Estimates, from a fitted model

For each compound: ML-estimated effective mass of electrons [m₀]; ML-estimated bulk modulus [gigapascals]
LiGe2NO6 is 4.93 47.4
NaP3S12Sn4 is 1.07 20.5
Cd0.65Cu0.8In1.1O4Sn0.45 is 0.79 163
Rb6FeTeOs3Cl25 is 14.9 14.2
Sn3.4068Si0.6012P2.92 is 0.216 51
HoP5 (holmium pentaphosphide) is 0.480 66
CeNa2O8P2 (P21/c) is 41.4 62
In0.38Ga0.62N is 0.143 164
SO (sulphur monoxide) is 1.66 9.1
Pb0.95Eu0.05Te is 0.065 40.9
Cd1.45In1.1Sn0.423Ge0.027O4 (Fd-3m) is 0.202 158
Ge0.01Si0.99 is 0.291 95
Sr0.99La0.01SnO3 is 0.378 165
Mg1.52Cd0.48Ge is 0.244 55
In5LiS8 is 0.236 65
GeNa2O6Se is 0.55 69
Hg2P2Sr is 0.109 54
BiFeHg2O5 is 2.41 69
Al2Fe2.91Zn0.09Si3 is 2.42 151
BeKSb is 0.453 31.2
Cd0.95Mg0.5In1.1Sn0.45O4 is 0.228 155
AsBeRb is 0.328 35.6
Ba3Bi2S6 is 0.411 42.0
GdO19P7 is 7.3 52